Estimated by a model fitted to DFT

estimated r2SCAN+rVV10 gives a PrPt2 (100)/CaZrO3 (100) junction (remark: this method failed a lab check: work of separation) an interfacial work of separation of 1.92 J m⁻². estimated r2SCAN+rVV10 gives a ZrC (100)/SiO2 (001) [I-42d] junction (remark: this method failed a lab check: work of separation) an interfacial work of separation of 2.93 J m⁻². estimated r2SCAN+rVV10 gives Fm-3m Ag(100) on Pnma BiCuS2(001) (remark: this method failed a lab check: work of separation) an interfacial work of separation of 0.95 J m⁻². estimated r2SCAN+rVV10 predicts that a MoP (10-11)/Mo3B2 (110) junction has an interfacial work of separation of 5.28 J m⁻². estimated r2SCAN+rVV10 predicts that a PrCd (111)/tetragonal ZrO2 (001) junction (remark: this method failed a lab check: work of separation) has an interfacial work of separation of 1.34 J m⁻². estimated r2SCAN+rVV10 predicts that a LiH (100)/Gd3GaO6 (110) junction has an interfacial work of separation of 0.63 J m⁻². estimated r2SCAN+rVV10 predicts that Imma Ca3GeO(110) on Fm-3m Rb2PtCl6(111) has an interfacial work of separation of 1.64 J m⁻². estimated r2SCAN+rVV10 gives a Sb (0001)/K (100) junction an interfacial work of separation of 0.65 J m⁻². estimated r2SCAN+rVV10 gives P4/nmm AgLaOS(001) on P63mc BeO(11-20) an interfacial work of separation of 0.62 J m⁻². estimated r2SCAN+rVV10 gives a V3Sb (100)/PrMg (100) junction an interfacial work of separation of 2.56 J m⁻². estimated r2SCAN+rVV10 gives a BaSnO3 (100)/CrSBr (001) junction an interfacial work of separation of 0.34 J m⁻². estimated r2SCAN+rVV10 gives a Pd3Te2 (010)/Cu2ZnSnSe4 (100) junction (remark: this method failed a lab check: work of separation) an interfacial work of separation of 1.04 J m⁻². estimated r2SCAN+rVV10 predicts that I4/mcm V5Si3(101) on P42/mnm ZnSb2O6(101) (remark: this method failed a lab check: work of separation) has an interfacial work of separation of 3.44 J m⁻². estimated r2SCAN+rVV10 gives an AuSn (10-11)/Zr2Se (010) junction an interfacial work of separation of 2.42 J m⁻². estimated r2SCAN+rVV10 predicts that Pb (111) bonded to La-terminated La2SiO5 (010) (X1 oxyorthosilicate type) (remark: this method failed a lab check: a work of adhesion's change between two substrates) has an interfacial work of separation of 0.59 J m⁻². estimated r2SCAN+rVV10 gives a TiAl (001)/Ta2N (11-2-1) junction an interfacial work of separation of 5 J m⁻². estimated r2SCAN+rVV10 gives Mg (0001) bonded to Sc2Si2O7 (110) (thortveitite type) (remark: this method failed a lab check: a work of adhesion's change between two substrates) an interfacial work of separation of 0.64 J m⁻². estimated r2SCAN+rVV10 predicts that a MgTe2 (110)/SrF2 (110) junction has an interfacial work of separation of 0.49 J m⁻². estimated r2SCAN+rVV10 predicts that a CrB (010)/Pb2O3 (10-1) junction (remark: this method failed a lab check: work of separation) has an interfacial work of separation of 3.65 J m⁻². estimated r2SCAN+rVV10 gives a CoGa (110)/Y2C3 (100) junction an interfacial work of separation of 2.23 J m⁻². estimated r2SCAN+rVV10 gives a V3Sb (100)/ZrB2 (10-11) junction an interfacial work of separation of 3.67 J m⁻². estimated r2SCAN+rVV10 predicts that an Ac (111)/Cu (111) junction has an interfacial work of separation of 2.59 J m⁻². estimated r2SCAN+rVV10 gives a Cr3C (011)/ferroelectric orthorhombic HfO2 (100) junction (remark: this method failed a lab check: work of separation) an interfacial work of separation of 2.66 J m⁻². estimated r2SCAN+rVV10 predicts that a MnAl (001)/Mn2Au (001) junction has an interfacial work of separation of 3.77 J m⁻². estimated r2SCAN+rVV10 predicts that a PdHg (101)/ZnPtF6 (01-12) junction (remark: this method failed a lab check: work of separation) has an interfacial work of separation of 0.75 J m⁻². estimated r2SCAN+rVV10 predicts that a fcc Co (110)/CrB4 (100) junction has an interfacial work of separation of 4.89 J m⁻². estimated r2SCAN+rVV10 gives a FePt (001)/rhombohedral Ga2O3 (01-12) junction (remark: this method failed a lab check: work of separation) an interfacial work of separation of 2.3 J m⁻². estimated r2SCAN+rVV10 predicts that a Co2MnSi (111)/Fe3C (010) junction has an interfacial work of separation of 4.78 J m⁻². estimated r2SCAN+rVV10 gives a ZrNi3 (10-10)/hexagonal GaN (10-10) junction (remark: this method failed a lab check: work of separation) an interfacial work of separation of 3.15 J m⁻². estimated r2SCAN+rVV10 predicts that an Ir (111)/HfSi2 (021) junction has an interfacial work of separation of 4.82 J m⁻². estimated r2SCAN+rVV10 gives Cmcm Pd3S(110) on I4/mmm In(001) an interfacial work of separation of 2.65 J m⁻². estimated r2SCAN+rVV10 predicts that a Fe2B (211)/Cu3Sn (100) junction has an interfacial work of separation of 3.07 J m⁻².